Machine-learning estimates, not calculations

Within estimated r²SCAN+rVV10, Pnma PtGe(001) on P-62m TaN(10-10) is found to have a work of separation of 2.94 J/m².

orthorhombic FeAl3Si2(001)/cubic PrPt2(100) was studied in estimated r²SCAN+rVV10, where its work of separation equals 3.42 J/m².

orthorhombic AlO2H(100)/orthorhombic thorium diselenide (101) was studied in estimated r²SCAN+rVV10, where its work of separation equals 0.57 J/m².

Within estimated r²SCAN+rVV10, hafnium oxide (001) (Pbca)/monoclinic tantalum oxynitride (100) is found to have a work of separation of 3.37 J/m².

sodium(110) deposited on pentatitanium trisilicide (10−10) (Mn5Si3 type) was studied in estimated r²SCAN+rVV10 (remark: this method has passed no lab check, and failed one on pairs that react), where its work of separation equals 1.25 J/m².

Pm-3m Ni3Si(100) on Fm-3m LaMg3(100) was studied in estimated r²SCAN+rVV10, where its work of separation equals 3.18 J/m².

hexagonal ruthenium(10-11)/cubic potassium(110) was studied in estimated r²SCAN+rVV10, where its work of separation equals 1.28 J/m².

hexagonal hafnium(0001)/cubic nickel disilicide (111) was studied in estimated r²SCAN+rVV10, where its work of separation equals 3.7 J/m².

Within estimated r²SCAN+rVV10, tetragonal ruthenium dioxide (101)/tetragonal La2Pd2O5(100) (remark: this method failed a lab check: work of separation) is found to have a work of separation of 1.25 J/m².

Within estimated r²SCAN+rVV10, P42/mnm CrO2(100) on I4/mmm Y2BiO2(001) is found to have a work of separation of 3.43 J/m².

Within estimated r²SCAN+rVV10, hexagonal osmium(10-11)/cubic ScNiBi(110) (remark: this method failed a lab check: work of separation) is found to have a work of separation of 3.41 J/m².

monoclinic niobium diarsenide (001)/monoclinic molybdenum dioxide (010) was studied in estimated r²SCAN+rVV10, where its work of separation equals 2 J/m².

orthorhombic dinickel germanide (001)/rhombohedral LaCuO2(11-20) was studied in estimated r²SCAN+rVV10 (remark: this method failed a lab check: work of separation), where its work of separation equals 1.27 J/m².

hexagonal niobium diselenide (0001)/orthorhombic silver copper sulfide (110) was studied in estimated r²SCAN+rVV10 (remark: this method failed a lab check: work of separation), where its work of separation equals 0.65 J/m².

Cmc21 WP2(021) on P4/nmm TmOI(001) was studied in estimated r²SCAN+rVV10 (remark: this method failed a lab check: work of separation), where its work of separation equals 0.18 J/m².

Within estimated r²SCAN+rVV10, nickel monoaluminide (110) deposited on tantalum pentoxide (100) (B-type pentoxide type) (remark: this method failed a lab check: a work of adhesion's change between two substrates) is found to have a work of separation of 0.84 J/m².

Within estimated r²SCAN+rVV10, orthorhombic GeAsSe(001)/cubic calcium oxide (100) is found to have a work of separation of 0.35 J/m².

cubic ScNiSb(110)/rhombohedral nickel chloride (0001) was studied in estimated r²SCAN+rVV10, where its work of separation equals 0.37 J/m².

Within estimated r²SCAN+rVV10, rhombohedral Sb2TeSe2(0001)/rhombohedral molybdenum disulfide (0001) is found to have a work of separation of 0.28 J/m².

tetragonal iron platinum (001)/cubic barium stannate (100) was studied in estimated r²SCAN+rVV10 (remark: this method failed a lab check: work of separation), where its work of separation equals 2.25 J/m².

cubic Co2MnGa(110)/cubic rubidium oxide (110) was studied in estimated r²SCAN+rVV10 (remark: this method failed a lab check: work of separation), where its work of separation equals 1.37 J/m².

Pm-3n Nb3Pt(111) on P-3m1 MgBr2(0001) was studied in estimated r²SCAN+rVV10 (remark: this method failed a lab check: work of separation), where its work of separation equals 0.52 J/m².

Within estimated r²SCAN+rVV10, cubic HoRh(100)/titanium disilicide (010) (Cmcm) is found to have a work of separation of 4.54 J/m².

Within estimated r²SCAN+rVV10, orthorhombic niobium monoboride (010)/hexagonal niobium nitride (10-10) is found to have a work of separation of 3.94 J/m².